Machine-learning estimates, not calculations

{"formula": "alpha-quartz GeO2", "sg": "P3121", "case": "Ga on O's site next to Li on Ge's site", "xc": "ML-HSE06 hybrid DFT", "remark": "shallow levels aren't counted", "ε(+3/+2) − E_v [eV]": 0.99}
{"formula": "zinc-blende carborundum", "case": "C-site vacancy complexed with P at the Si position (V_C–P_Si)", "xc": "ML-estimated HSE06 hybrid DFT", "remark": "shallow levels aren't counted", "ε(+3/+2) − E_v [eV]": 0.74}